# Surrogate-model predictions for possibly hypothetical materials (not first-principles results)

Sr2ScGaO5 (Ima2), europium substituting for strontium by ML-DFT-HSE06 (remark: further charges may be stable) => (+/0) donor level above the valence band 2.5 eV
orthorhombic perovskite barium hafnium sulfide, barium self-interstitial by ML-DFT-HSE06 (remark: further charges may be stable) => (+/0) donor level above the valence band 2.1 eV
Na3US4 (Cmmm), migration of the sulfur vacancy, ion charge: -2, path: the easiest by ML-HSE06 on a learned potential's paths => migration energy barrier 0.9 eV
ZrPt2Si2 (P4/nmm) by ML-DFT-r2SCAN => formation enthalpy -1.0 eV per atom
a-ZrO1.479N0.347 by ML-r²SCAN+rVV10 (remark: a learned potential made the glass) => mass density (ρ) 5.6 g/cm3
SnSi2O6 (Pbcn) by ML-DFT-r2SCAN => bulk modulus B 242 GPa
CaPtSi2 (Cmcm) by ML-DFT-r2SCAN => bulk modulus B 106 GPa
LiTe5 (Cmcm) by ML-r²SCAN+rVV10 => modulus of elasticity in shear 12 GPa
Pd4Pt2Sn (P31), (11-20) surface by ML-DFT-r2SCAN => E_vac − EF 4.9 eV
crystalline SbMoN2/ZrO2 interface by ML-DFT-r2SCAN (remark: a learned potential made the glass) => unrelaxed interfacial separation energy per unit area 1.4 J m⁻²
Sr2Bi2S5 (Pnma) by ML-r²SCAN and r²SCAN+rVV10 => high-frequency dielectric constant 7.5
ordered Ga0.75Al0.25N (Cm), magnesium substituting for gallium by ML-r²SCAN with HSE06 band edges (remark: further charges may be stable) => (0/−) acceptor level above the valence band 0.5 eV
MgAu3Ge (Fm-3m) by ML-DFT-r2SCAN => intraband plasma frequency 6.3 eV
Al2O3 (R-3c), C on O's site by ML-r²SCAN with HSE06 band edges (remark: further charges may be stable) => (+/0) donor level above the valence band 3.0 eV
β-Al1.25Ga0.75O3/β-Al1.5Ga0.5O3 on β-Al0.5Ga1.5O3(010) by an ML model of a dielectric-dependent hybrid+SOC (remark: this method failed a lab check) => Ec(β-Al1.5Ga0.5O3) - Ec(β-Al1.25Ga0.75O3) 0.2 eV
Hg4Ni3O10 (P21/c) by ML-DFT-r2SCAN => bulk modulus B 108 GPa
AgHgInTe3 (Cm), Hg on Ag's site, in the growth that favours it most by ML-r²SCAN+rVV10 with HSE06 band edges (remark: further charges may be stable) => defect formation energy at mid-gap 0.1 eV
Ti3Cr8Co23 (P2/m), pair of Cr_Co and Co_Cr antisite defects, charge: 0 by ML-DFT-r2SCAN => site-exchange energy for two neighboring atoms -0.2 eV
Ba2SrRuO6 (I4/m) by ML-r²SCAN+rVV10 => formation enthalpy -2.4 eV per atom
NiTl/ZrO2 interface, with 2 O/nm² at the interface by ML-DFT-r2SCAN (remark: a learned potential made the glass) => unrelaxed interfacial separation energy per unit area 1.1 J m⁻²
CeDyTc6 (P63/mmc) by ML-DFT-r2SCAN => intraband plasma frequency 3.3 eV
F2SeS2 (P61), (10-11) surface by ML-DFT-r2SCAN => γ_surf 0.1 J m⁻²
SnLa3Zn4 (P4/mmm) by ML-DFT-r2SCAN => intraband plasma frequency 3.2 eV
V (Im-3m), dilute Ti solute by ML-DFT-r2SCAN => solution enthalpy referenced to the pure solute element 0.4 eV